All results below come from a machine-learned surrogate that estimates what the named method would give; none is a calculation or measurement. Some random noise has been added.

This section concerns the TiAl(101)/CrB-type TaB(111) interface with 0.75 ML of carbon (remark: not checked against measurements), whose work of separation in estimated DFT (r2SCAN) is about 3.8 J/m².
The estimated DFT (r2SCAN) work of separation after relaxation for Ti(0001) on fluorite-type CaF2(111) with 3.4e14 fluorine atoms per square centimetre between them (remark: not checked against measurements) is 0.79 J/m².
Property: binding energy (positive if they attract) (between neutral defects); system: the W interstitial paired with a vanadium substitutional on Si in zincblende Si₀.₅Ge₀.₅ (an ordered alloy); estimated hybrid DFT (HSE06) value: about 1.7 eV.
For the E_b (energy cost of separating the pair) for neutral defects for Ti on Ge's site next to interstitial C in diamond-cubic Ge (Fd-3m), the estimated hybrid DFT (HSE06) value is about 2.3 eV.
The estimated DFT (r2SCAN) prediction for the segregation energy per dopant atom of an extra chromium atom between lattice sites in the interfacial region of WSi2/SiGe(001) (remark: an idealized interface) is about -2.2 eV.
Evaluating the association energy (> 0 is attractive) for neutral pair from neutral constituents for a pair made of vanadium in an interstitial position and a W-site vacancy in 2H-WSe<sub>2</sub> with estimated hybrid DFT (HSE06) gives 5.7 eV.
Q: What is the estimated hybrid DFT (HSE06) binding energy of the complex (neutral defects, isolated defects minus complex) for a vacancy of O next to Pd on Sc's site in cubic Sc2O3 (Ia-3)? A: about 1.66 eV.
In the estimated hybrid DFT (HSE06) description of a defect pair of substitutional Br and a Ni interstitial defect in carbon (#227), the E$_{bind}$ (positive if bound) for neutral pair from neutral constituents is 2.2 eV.
[estimated hybrid DFT (HSE06)] The association energy for neutral defects (positive means attraction) for the Au_{Be}–F_{O} complex in wurtzite BeO (P6_3mc) is about 6.3 eV.
